Estimated by a model fitted to DFT

{"formula": "P63/mmc Pm(0001) on P6/mmm YCu5(0001)", "xc": "ML-estimated r2SCAN+rVV10", "work of separation W_sep [J/m^2]": 2.8}